## Ti3Fe4Mo3As8 (space group R-3m)
ML-r2SCAN results
absolute spin polarisation at the Fermi level: 0 %

## ZnCr3Fe4Ni5Pt4 (space group Pmc2_1)
ML-r2SCAN results
absolute spin polarisation at the Fermi level: 29 %

## CsBaMn4Cu2As5 (space group I4mm)
ML-r2SCAN results
absolute spin polarisation at the Fermi level: 0 %

## CrCoMn2 (space group I4/mmm)
ML-r2SCAN results
absolute spin polarisation at the Fermi level: 56 %